V3Pt on top of InGaP2 (001) / ML-r2SCAN / interface energy: 0.43 J/m²